Calculated results with some random noise added

[approximate HSE06] α-Al2O3, interstitial H in the first coordination shell of a single Al vacancy (remark: the host may rearrange around v_Al–H_i(-4); v_Al–H_i(-4) may not be converged): thermodynamic charge transition level (-2/-4) from the valence band = 7.19 eV
[approximate r2SCAN] ZnSe (F-43m), P migration by the interstitial mechanism, zinc-blende, charge +1: migration barrier (in all three dimensions) = 0.71 eV
[approximate HSE06] wurtzite GaN (P63mc), Be on Ga's site next to Ca on Ga's site (remark: the host may rearrange around Be_Ga–Ca_Ga(+1)): +1/0 level, VBM-referenced = 0.86 eV
[approximate HSE06] 2H-WSe2, Re_W substitution (remark: the donor level of Re_W is probably too deep): +1/0 level, VBM-referenced = 1.04 eV
[approximate HSE06] InGaZnO4 (P2/m), Sn_Ga-Zn_Ga complex, an ordered alloy: binding energy (positive if they attract) (Sn_Ga(+1) + Zn_Ga(-1) → Sn_Ga–Zn_Ga(0)) = 0.48 eV
[approximate r2SCAN] Si3N4 (P63/m), -1 state of Sb atom at an interstitial site, β-phase: rate-limiting migration barrier (along [0 0 1]) = 0.21 eV
[approximate r2SCAN] SnO2 (P42/mnm), interstitial Na diffusion, rutile, charge +1: rate-limiting migration barrier (along [0 0 1]) = 0.11 eV
[approximate HSE06] 4H-SiC (P63mc), V_C vacancy next to a Si vacancy: location of ε(-1/-2) above the valence band edge = 1.87 eV
[approximate HSE06] wurtzite ZnO, Si on the Zn sublattice in the first coordination shell of S on the O sublattice: stabilization energy of the pair in S_O(0) + Si_Zn(+2) → S_O–Si_Zn(+2) = -0.94 eV
[approximate HSE06] ferroelectric orthorhombic HfO2, F_O substitution paired with Sc replacing a Hf atom: binding energy (positive if they attract) (F_O(+1) + Sc_Hf(-1) → F_O–Sc_Hf(0)) = 0.62 eV
[approximate HSE06] zinc-blende GaAs, nearest-neighbor pair of substitutional zinc on the gallium sublattice and a Cu_Ga substitution: distance of the 0/-1 level below the conduction band = 1.28 eV
[approximate HSE06] β-Ga2O3, In_Ga-V_O complex: binding energy for all-neutral constituents = 0.37 eV
[approximate HSE06] bulk hexagonal BN, N replacing a B atom: transition level above valence band (+1/0) = 1.7 eV
[approximate HSE06] monoclinic ZrO2 (P21/c), 1NN complex of Sc occupying one Zr site with N substituting for O (remark: the host may rearrange around N_O–Sc_Zr(+3)): transition level above valence band (+3/+2) = 1.36 eV
[approximate HSE06] silicon, Al_Si-N_Si complex: defect-pair binding energy for Al_Si(-1) + N_Si(+1) → Al_Si–N_Si(0) = 1.34 eV
[approximate HSE06] wurtzite AlN, single N interstitial immediately neighbouring the B-on-Al substitution: fixed-charge binding energy for B_Al(+1) + N_i(+1) → B_Al–N_i(+2) = 2 eV